Estimated by a model fitted to DFT

{"compound": "HfO2", "space_group": "Pca21", "system": "1NN complex of substitutional Li on the Hf site with Sr occupying one Hf site", "method": "estimated HSE06", "pair binding energy (Li_Hf(-1) + Sr_Hf(-2) → Li_Hf–Sr_Hf(-3)) [eV]": 0.79}
{"compound": "SiC", "system": "Co_C-V_C pair in the +3 charge state, 4H", "method": "estimated r2SCAN", "migration energy [eV]": 4.65}